Surrogate-model predictions

crystal	functional	remark	result
Fm-3m LaMg3(110) on Pnma BeAl2O4(100)	ML-predicted r2SCAN+rVV10	this method failed a lab check: work of separation	interface separation energy 2.07 J m-2
cubic La(100) grown on hexagonal BaAg5(11-21)	ML-predicted r2SCAN+rVV10	-	interface separation energy 1.84 J m-2
cubic Fe(110) grown on orthorhombic YFeO3(100)	ML-predicted r2SCAN+rVV10	this method failed a lab check: work of separation	interface separation energy 1.81 J m-2
Pm-3m LaZn(110) on Pm-3m ScRh3(100)	ML-predicted r2SCAN+rVV10	-	interface separation energy 4.15 J m-2
tetragonal Ta2Ni(110) grown on hexagonal Cr2AlC(0001)	ML-predicted r2SCAN+rVV10	-	interface separation energy 5.7 J m-2
tetragonal Hf2Si(101) grown on trigonal MgBr2(0001)	ML-predicted r2SCAN+rVV10	this method failed a lab check: work of separation	interface separation energy 0.43 J m-2
tetragonal Ba4As2O(001) grown on cubic RbCl(100)	ML-predicted r2SCAN+rVV10	-	interface separation energy 0.33 J m-2
Pt(111)/AlF3(10−10) (rhombohedral trifluoride type)	ML-predicted r2SCAN+rVV10	this method failed a lab check: a work of adhesion's change between two substrates	work of interfacial separation per unit area 0.28 J m-2
body-centered cubic Mo(110) grown on orthorhombic HfTe5(010)	ML-predicted r2SCAN+rVV10	-	interface separation energy 1.75 J m-2
Pbcn Mo2C(111) on Pnma CaH2(100)	ML-predicted r2SCAN+rVV10	this method failed a lab check: work of separation	interface separation energy 2.19 J m-2
cubic NaBr(110) grown on half-Heusler ZrCoBi(110)	ML-predicted r2SCAN+rVV10	-	interface separation energy 0.97 J m-2
hexagonal LaGa2(10-11) grown on cubic ZrN(100)	ML-predicted r2SCAN+rVV10	-	interface separation energy 1.47 J m-2
orthorhombic TiGe2(111) grown on rhombohedral Bi(0001)	ML-predicted r2SCAN+rVV10	-	interface separation energy 0.65 J m-2
P42/mnm MoO2(101) on Pnnm PtGe2(010)	ML-predicted r2SCAN+rVV10	-	interface separation energy 1.6 J m-2
hexagonal Hf(0001) grown on orthorhombic VB(010)	ML-predicted r2SCAN+rVV10	-	interface separation energy 5.25 J m-2
Pnma PbBr2(101) on Pnma Mg2SiO4(100)	ML-predicted r2SCAN+rVV10	-	interface separation energy 0.8 J m-2